A fitted model's guesses for materials that may not exist

tetragonal Sr$_{2}$ScSn (space group No. 123) by ML-DFT (r2SCAN) -> highest plasma frequency 2.50 eV
monoclinic Pd$_{6}$AgSb (space group No. 11) by ML-DFT (r2SCAN) -> mean sound speed 2.05 km/s
N32H28CaO14PbS4 (space group C2/m) by ML-r²SCAN+rVV10 shifted to the HSE06 gap -> Abbe number 37.1
triclinic Cs$_{3}$KCe$_{2}$Br$_{4}$Cl$_{8}$ (space group No. 2) by ML-r²SCAN + SOC -> valence spin splitting coefficient α 0.0000 eV Å